These calculated values have been blurred a little, so none is exact.

Modelling SiC2N4(111) deposited on Mg2Sn(111) with approximate r2SCAN+rVV10, one finds that the interfacial work of separation is 0.9 J/m².
With exchange and correlation described by approximate r2SCAN+rVV10, the interfacial work of separation for P63/mmc Pt2Si3(0001) on Pnma Ni3B(010) is about 4.81 J/m².
The approximate r2SCAN+rVV10 prediction for the interfacial work of separation of Ba2HfS4(001) deposited on SiO2(001) (P41212) is about 1.93 J/m².
With approximate r2SCAN+rVV10, the interfacial work of separation for Ba3As14(010) deposited on SrY2O4(001) is 0.6 J/m².
The value we adopt for the approximate r2SCAN+rVV10 interfacial work of separation of P4/mmm MnAl(001) on F-43m TiPtSn(100) (remark: this method failed a lab check: work of separation) is about 3.06 J/m².
For AlGaN2(100) [wurtzite (11-20)] deposited on zinc-blende BN(110), approximate r2SCAN+rVV10 gives the interfacial work of separation as 1.9 J/m².
Note on SrSe(100) deposited on HfS2(0001): interfacial work of separation with approximate r2SCAN+rVV10 is about 0.38 J/m².
Method: approximate r2SCAN+rVV10; property: interfacial work of separation; structure: LaSF(001) deposited on monoclinic Al2O3(100); value: 0.2 J/m².
This section concerns Ta(110) on top of C-terminated tungsten carbide-structured WC(0001) (remark: this method failed its lab check), whose interfacial work of separation in approximate r2SCAN+rVV10 is 8.8 J/m².
With the approximate r2SCAN+rVV10 functional, the interfacial work of separation for Sb(0001) on MgF2(101) (rutile structure) (remark: this method failed a lab check: a work of adhesion's change between two substrates) works out to 0.66 J/m².
The approximate r2SCAN+rVV10 number for the interfacial work of separation of ScAlN2(110) [wurtzite (10-10)] deposited on KErS2(10-14) is 0.88 J/m².
In the approximate r2SCAN+rVV10 description of NbC(100) deposited on Zn3P2(001) (remark: this method failed a lab check: work of separation), the interfacial work of separation is about 0.41 J/m².
Within the approximate r2SCAN+rVV10 approximation, the interfacial work of separation for PtGe2(010) deposited on CuCrO2(1-102) (remark: this method failed a lab check: work of separation) takes the value 1.32 J/m².
For Ag(100) deposited on CrSBr(001) (remark: this method failed a lab check: work of separation), we find the approximate r2SCAN+rVV10 interfacial work of separation to be about 0.7 J/m².
If you need the interfacial work of separation for NbAs(001) deposited on hexagonal C(0001), approximate r2SCAN+rVV10 gives about 1.94 J/m².
For HfRu(110) deposited on Bi2MoO6(100) (remark: this method failed a lab check: work of separation), the interfacial work of separation at the approximate r2SCAN+rVV10 level of theory is 1.8 J/m².
For the interfacial work of separation for Ta2AlC(0001) deposited on ScPd3(111), the approximate r2SCAN+rVV10 value is about 4.20 J/m².
